Values estimated by a neural network for materials that may not exist (not first-principles results)

formula  space group  theory  result
Sc₄Mn₂Zn₅Re₅Si₄  P4/mbm, tetragonal  ML-r2SCAN  spin polarisation of the current 1 %
potassium orthotungstate  Pnma, orthorhombic  ML-r2SCAN shifted to the HSE06 gap  predicted absorption onset relative to the band gap 0.428 eV